Machine-learning estimates, not calculations

With surrogate r2SCAN+rVV10, we obtain for cubic LaPb₃(110)/orthorhombic Pb₃O₄(100) (remark: this method failed a lab check: work of separation) a work of separation W_sep of 2.1 J/m2. Calculations on I4/mmm CaO2(001) on P213 OsSi(100) with surrogate r2SCAN+rVV10 yield a work of separation W_sep of 4.99 J/m2. Calculations on rhombohedral GeSb₂Te₄(0001)/trigonal MgCl₂(0001) with surrogate r2SCAN+rVV10 yield a work of separation W_sep of 0.19 J/m2. With surrogate r2SCAN+rVV10, we obtain for rock-salt ThSe(100)/L12 ThRh₃(111) a work of separation W_sep of 2.85 J/m2. With surrogate r2SCAN+rVV10, we obtain for fcc Pd(110)/monoclinic PbTi₃O₇(100) (remark: this method failed a lab check: work of separation) a work of separation W_sep of 1.14 J/m2. With surrogate r2SCAN+rVV10, we obtain for Pnma ZrPtGe(100) on Pa-3 PdAs2(110) a work of separation W_sep of 3.09 J/m2. Calculations on cubic Ir(100)/tetragonal Cu₂CdSiTe₄(001) with surrogate r2SCAN+rVV10 (remark: this method failed a lab check: work of separation) yield a work of separation W_sep of 2.73 J/m2. Calculations on fluorite-type NiSi₂(111)/orthorhombic BaBr₂(100) with surrogate r2SCAN+rVV10 (remark: this method failed a lab check: work of separation) yield a work of separation W_sep of 0.39 J/m2. With surrogate r2SCAN+rVV10, we obtain for orthorhombic PtGe(101)/fcc Al(111) a work of separation W_sep of 2.49 J/m2. With surrogate r2SCAN+rVV10, we obtain for K(110) on Na2O(111) (antifluorite structure) (remark: this method failed a lab check: a work of adhesion's change between two substrates) a work of separation W_sep of 0.23 J/m2. Calculations on antiperovskite Ti₃AlN(110)/cubic KZnF₃(100) with surrogate r2SCAN+rVV10 (remark: this method failed a lab check: work of separation) yield a work of separation W_sep of 2.52 J/m2. With surrogate r2SCAN+rVV10, we obtain for cubic TaC(100)/cubic ScPt(110) a work of separation W_sep of 2.7 J/m2.